Estimated by a model fitted to DFT

Within surrogate r2SCAN, interstitially diffusing Zr in charge state 0 in zinc-blende GaAs is found to have a migration barrier of 1.67 eV.
A nearest-neighbor pair of Sn at a Ga site and B in place of one Zn atom in InGaZnO4 in P2/m (an ordered alloy) was studied in estimated HSE06, where its binding energy (positive if they attract) (between neutral defects) equals -0.2 eV.
A cobalt interstitial paired with a sodium atom at an interstitial site in tetragonal SrTiO3 was studied in surrogate HSE06 (remark: shallow levels aren't counted), where its +4/+3 level, VBM-referenced equals 0.95 eV.
Within ML-HSE06, interstitial oxygen beside arsenic in place of one tungsten atom in bulk 2H-WS2 is found to have a binding energy at E_F = the conduction band's bottom of -0.47 eV.
Within ML-HSE06, a niobium atom occupying a gallium site paired with a Zn_Ga substitution in beta-Ga2O3 in C2/m is found to have a binding energy (positive if they attract) (Nb_Ga(+2) + Zn_Ga(-1) → Nb_Ga–Zn_Ga(+1)) of 1.07 eV.
The Mn_Zr-Sr_Zr pair in monoclinic ZrO2 in P21/c was studied in ML-HSE06 (remark: shallow levels aren't counted), where its ε(0/-1) referenced to the valence band edge equals 1.5 eV.
Be_Ga + V_Ga complex with charge -4 in GaP in F-43m (zinc-blende) was studied in estimated HSE06, where its hopping barrier for long-range diffusion equals 2.1 eV.
A nearest-neighbor pair of a Na atom occupying a Hf site and C in place of one O atom in monoclinic HfO2 was studied in ML-estimated HSE06, where its binding energy (positive if they attract) (C_O(+4) + Na_Hf(-3) → C_O–Na_Hf(+1)) equals 4.01 eV.
Within surrogate hybrid DFT (HSE06), O on N's site next to interstitial vanadium (V, which isn't a vacancy) in β-Si3N4 in P63/m (remark: shallow levels aren't counted) is found to have a charge-state transition level (3+/2+) referenced to the VBM of 1.36 eV.
Within estimated r2SCAN, diffusing As interstitials, q = +5 in Al2O3 (θ-phase) is found to have a long-range migration barrier of 2.42 eV.
Within estimated HSE06, the nearest-neighbour pair of one As atom in place of a host B atom and Se on the As sublattice in zinc-blende BAs is found to have a complex binding energy with E_F at the valence band's top of -1.1 eV.
The nearest-neighbour configuration of Ga occupying one Si site and Pd at a site normally held by Si in silicon was studied in ML-estimated HSE06, where its binding energy (positive if they attract) (between neutral defects) equals 1.16 eV.
Si on Zn's site next to Sn on Zn's site in ZnTe in F-43m was studied in estimated HSE06 (remark: shallow levels aren't counted), where its thermodynamic +4/+2 level above the valence band equals 0.29 eV.
Ag replacing Zn neighboring a vanadium interstitial defect in zinc oxide was studied in ML-predicted HSE (remark: shallow levels aren't counted), where its (2+/1+) thermodynamic transition level above the valence band edge equals 1.82 eV.
A complex of La on the Mg sublattice and interstitial Ni at nearest-neighbour separation in MgO in Fm-3m was studied in surrogate HSE06 (remark: shallow levels aren't counted), where its +1/0 level relative to the VBM equals 6.34 eV.
Within surrogate r2SCAN, the Nb interstitial, q = +1 in SiGe (ordered zinc-blende) is found to have a migration energy of 1.81 eV.